The numbers that follow are not calculations or measurements: all are machine-learned estimates of what the specified method would give. Some random noise has been added.

The value we adopt for the ML-r2SCAN dopant segregation energy (positive if the dopant prefers the semiconductor interior to every interface site) of Pt at an interstitial site where Ni2Ge meets Ge(110) (remark: an idealized interface) is about -1.81 eV.
In this work, the segregation energy (negative when the best interface site is more stable than a site inside the semiconductor) for one H atom in an interstitial position at the buried interface of VCoSi (relaxed from COD 8102916)-covered Si(111) (remark: an idealized interface) at the ML-r2SCAN level is -1.42 eV.
This section concerns a single Al interstitial at the plane of contact between TaV2 and Si(110) (remark: an idealized interface), whose bulk-to-interface transfer energy (dopant energy at the best interface site minus that in the semiconductor) in ML-r2SCAN is -2.7 eV.
Method: ML-r2SCAN; property: segregation energy (final minus initial energy as the dopant leaves the semiconductor interior for the best interface site); structure: substitutional Ge on the Si site at an interface site in the NbN/Si(001) stack (remark: an idealized interface); value: -0.5 eV.
When Sc at an interstitial site at the plane of contact between Ta2C and Si(001) (remark: an idealized interface) is treated with ML-r2SCAN, the interface segregation energy is -2.52 eV.
In this work, the segregation energy (energy change on moving the dopant from inside the semiconductor to its most stable interface site) for NbGe2 on Si(001) with a substitutional C atom at the interface (remark: an idealized interface) at the ML-r2SCAN level is -0.8 eV.
In the case of the Ti interstitial at the ScSi/Si(111) interface (remark: an idealized interface), the segregation energy (minimum dopant energy over interface sites minus its energy within the semiconductor) from ML-r2SCAN is -1.6 eV.
Going by ML-r2SCAN, the energy of segregation (dopant at the optimal interface site minus dopant in the semiconductor) for interstitial Cu in the interfacial region of Ta2Co/Si(001) (remark: an idealized interface) should be about -1.75 eV.
Within the ML-r2SCAN approximation, the dopant segregation energy (best interface site relative to the semiconductor interior, negative if the interface is preferred) for substitutional N on the Si site at the interface of Zr2Si on SiGe(001) (remark: an idealized interface) takes the value -4.5 eV.
For the Pt interstitial at the buried interface of PdGa5-covered Si(001) (remark: an idealized interface), the interfacial segregation energy expected from ML-r2SCAN is about -2.7 eV.
